C10H10F2S2 (P-1)
functional: ML-r2SCAN+SOC
bandgap (r2SCAN, SOC included): 3.38 eV

Sc2NCl3 (Ibam)
functional: ML-r2SCAN+SOC
bandgap (r2SCAN, SOC included): 3.21 eV

LiBa2GeO4F (P21/m)
functional: ML-r2SCAN+SOC
bandgap (r2SCAN, SOC included): 5.02 eV

Zn4Se3S (P-43m)
functional: ML-r2SCAN+SOC
bandgap (r2SCAN, SOC included): 1.92 eV

K3PoF7 (Cm)
functional: ML-r2SCAN+SOC
bandgap (r2SCAN, SOC included): 4.24 eV

Cs2SiF6 (Fm-3m)
functional: ML-r2SCAN+SOC
bandgap (r2SCAN, SOC included): 8.11 eV

AgMoTaO6 (P-31c)
functional: ML-r2SCAN+SOC
bandgap (r2SCAN, SOC included): 1.07 eV

NaPO3NH3 (P63)
functional: ML-r2SCAN+SOC
bandgap (r2SCAN, SOC included): 6.12 eV